Surrogate-model predictions

| Crystal | Symmetry | Case | Theory | Result |
|---|---|---|---|---|
| InP | - | B at the In position paired with Ga at the P position | estimated hybrid DFT (HSE06) | pair binding energy for B(In)[0] + Ga(P)[1+] → (B(In)–Ga(P))[1+] (> 0 is attractive) 0.77 eV |
| HfZrO4 | Pc | Ca at the Hf position paired with Cu at an interstitial site, ordered alloy | estimated hybrid DFT (HSE06) | pair binding energy for Ca(Hf)[1-] + Cu(i)[2+] → (Ca(Hf)–Cu(i))[1+] (> 0 is attractive) 1.05 eV |
| HfSiO4 | I4_1/amd | Be at the Hf position paired with a Si-on-Hf antisite | ML-estimated hybrid DFT (HSE06) | pair binding energy for Be(Hf)[1-] + Si(Hf)[0] → (Be(Hf)–Si(Hf))[1-] (> 0 is attractive) 0.82 eV |
| fluorite CaF2 | - | Sb at the Ca position paired with N at an interstitial site | ML-estimated hybrid DFT (HSE06) | pair binding energy for neutral pair from neutral constituents (> 0 is attractive) 3.56 eV |